Rough figures, taken from calculations and perturbed at random

approximate HSE06 run on monoclinic HfO2 in P21/c, Ba on Hf's site next to Ca on Hf's site (remark: the host may rearrange around Ba_Hf–Ca_Hf(+1); a lower state of Ba_Hf–Ca_Hf(+1) may be missing; the host may rearrange around Ba_Hf(+1); a lower state of Ba_Hf(+1) may be missing; the host may rearrange around Ca_Hf(0)) finished: pair binding energy (positive = bound) for Ba_{Hf}^• + Ca_{Hf}^× -> (Ba_{Hf}-Ca_{Hf})^• = 1.81 eV
approximate HSE06 run on monoclinic gallium oxide, pair made of a Ge substitutional on Ga and a Ge substitutional on Ga finished: pair binding energy (positive = bound) for neutral defects = -0.02 eV